Estimates for ideal, clean interfaces

P-3m1 SnS₂(0001)/P-3m1 MgCl₂(0001) interface by ML-r²SCAN+rVV10 -> work of separation 0.22 J m-2
I4/mmm In(001) on I4/mcm TiSb2(112) by ML-r²SCAN+rVV10 -> work of separation 1.25 J m-2
Pnma CoB(110) on I4/mcm Cr5B3(112) by ML-r²SCAN+rVV10 -> work of separation 5.75 J m-2
Pnma Ir₂Si(010)/P4/mmm FePt(100) interface by ML-r²SCAN+rVV10 -> work of separation 4.47 J m-2
P6₃/mmc Zr(0001)/Cmme Pb₂OClF(001) interface by ML-r²SCAN+rVV10 (remark: this method failed a lab check: work of separation) -> work of separation 1.98 J m-2
Cmcm VB(010)/Fm-3m LuS(100) interface by ML-r²SCAN+rVV10 -> work of separation 2.38 J m-2
Fd-3m ZnCr₂O₄(110)/F-43m TiCoSb(110) interface by ML-r²SCAN+rVV10 -> work of separation 2.48 J m-2
F-43m ZnSe(100)/Pnma Sb₂Se₃(100) interface by ML-r²SCAN+rVV10 -> work of separation 0.38 J m-2